Surrogate-model predictions

ML-predicted HSE06 run on α-SnO, Lu-on-Sn substitution and Fe occupying one Sn site on neighbouring sites (remark: shallow levels aren't counted) finished: E(0/-1) − E_VBM = 0.59 eV